Estimated by a model fitted to DFT

InAs(100) covered by Pm(0001) | ML-predicted r2SCAN+rVV10 (remark: this method failed a lab check: work of separation) | work of separation 2.34 J/m²
Nb2Se(001) covered by HoRh(110) | ML-predicted r2SCAN+rVV10 | work of separation 1.96 J/m²
Ag(001) on ZrO2(001) (baddeleyite structure) | ML-predicted r2SCAN+rVV10 (remark: this method failed a lab check: a work of adhesion's change between two substrates) | work of separation 0.8 J/m²
Fddd TiSi2(001) on R-3m Sr3P2O8(0001) | ML-predicted r2SCAN+rVV10 (remark: this method failed a lab check: work of separation) | work of separation 0.62 J/m²
Rb2HgO2(101) covered by Ga(001) | ML-predicted r2SCAN+rVV10 (remark: this method failed a lab check: work of separation) | work of separation 0.71 J/m²
Tb2O2Te(103) covered by MnAs(10-10) | ML-predicted r2SCAN+rVV10 (remark: this method failed a lab check: work of separation) | work of separation 0.92 J/m²
I41/amd Zr9S2(001) on P-6m2 MoP(10-10) | ML-predicted r2SCAN+rVV10 | work of separation 3.92 J/m²
Si(110) covered by Ta2GaC(0001) | ML-predicted r2SCAN+rVV10 (remark: this method failed a lab check: work of separation) | work of separation 4.24 J/m²
Zn(0001) covered by MoB2(10-14) | ML-predicted r2SCAN+rVV10 | work of separation 2.07 J/m²
Zr2Si(101) covered by TaB(001) | ML-predicted r2SCAN+rVV10 | work of separation 4.5 J/m²
CaAg(111) covered by In(001) | ML-predicted r2SCAN+rVV10 | work of separation 1.47 J/m²
Fe2B(001) covered by MoSi2(001) | ML-predicted r2SCAN+rVV10 | work of separation 4.61 J/m²
Fm-3m Co(100) on Pm-3m TiRu(110) | ML-predicted r2SCAN+rVV10 | work of separation 5.07 J/m²
Mo(110) covered by Gd2BiO2(001) | ML-predicted r2SCAN+rVV10 | work of separation 2.95 J/m²
P-6m2 MoC(10-11) on C2/c MgGeO3(110) | ML-predicted r2SCAN+rVV10 (remark: this method failed a lab check: work of separation) | work of separation 1.11 J/m²
HoTl(110) covered by Cu3Al(100) | ML-predicted r2SCAN+rVV10 | work of separation 2.41 J/m²
Co2Al9(001) covered by FePt(001) | ML-predicted r2SCAN+rVV10 | work of separation 4.91 J/m²
Pnma Co2Si(100) on P-6m2 MoC(10-10) | ML-predicted r2SCAN+rVV10 | work of separation 4.96 J/m²
HfSiS(001) covered by Pt2Si3(0001) | ML-predicted r2SCAN+rVV10 | work of separation 0.87 J/m²
VSi2(0001) (C40 structure)/Hf(0001) interface | ML-predicted r2SCAN+rVV10 (remark: this method has passed no lab check, and failed one on pairs that react) | work of separation 4.41 J/m²
Pm-3m ZrRu(100) on C2/m NbTe2(20-1) | ML-predicted r2SCAN+rVV10 | work of separation 2.51 J/m²
Mo3Ga(111) covered by fcc Co(100) | ML-predicted r2SCAN+rVV10 | work of separation 4.31 J/m²
HoS(100) covered by Fe4N(100) | ML-predicted r2SCAN+rVV10 | work of separation 2.54 J/m²
ThN(100) covered by VB(010) | ML-predicted r2SCAN+rVV10 | work of separation 2.53 J/m²